Values estimated by a neural network for materials that may not exist (not simulated directly).

We ran ML-r2SCAN on a learned potential's paths on Co hopping between interstitial positions in B2 Co5 Fe2 Ge1 (space group P4/mbm) (path: the easiest) and found that its migration energy is 0.47 eV.

We ran an ML model of a dielectric-dependent hybrid + SOC on β-Ga2O3/β-(Al0.75Ga0.25)2O3 grown on β-Ga2O3(−201) (remark: this method failed a lab check) and found that its valence band lineup (first layer measured from the second layer) is 0.36 eV.